Estimates, from a fitted model

For each compound: ML-estimated room-temperature thermal conductivity [W/(m K)]; ML-estimated formation enthalpy [eV/atom]; ML-estimated volume per atom V₀ [Å³]
Ca2InBiS5 0.99 -1.35 23.9
Cu3NbS3.35Se0.65 2.85 -0.69 20.5
Ge3Au4O12 (I-43d) 6.7 -0.89 14.06
Cd0.84Mn0.16Te 1.69 -0.50 32.8
BaSrGeSe4 0.81 -1.53 30.0
LiK2Sb 1.60 -0.56 34.3
RbCdBi (P4/nmm) 1.17 -0.35 36.7
LiY0.27Lu0.73F4 3.83 -4.03 11.68
TmWO4Cl 2.89 -2.76 16.84
Cd0.88Be0.12Te 1.75 -0.49 31.9
CuCr0.45Sn1.55S4 (Fd-3m, #227) 1.17 -0.56 20.0
CuZnS2 10.3 -0.62 18.53
BaMgGe2O6 2.66 -2.57 13.81
CaBe2Bi2 6.0 -0.25 23.2
Ni4SbAs6 22.9 -0.27 16.21
Sc0.97Yb0.03BO3 19.1 -3.37 10.14
Gd1.6La0.4TeO2 2.83 -3.22 20.1
Ba3GaSb3 0.86 -1.03 37.5
Rb4SnBr6 0.391 -1.67 38.2
CuEuOSe 2.04 -1.93 17.25
Sr3Li4Hf3GeS13 1.03 -1.79 21.4
Ho3NbS7 0.83 -1.92 20.4
GaPSe3 1.82 -0.42 24.7
H2PClO4 2.02 -1.43 13.10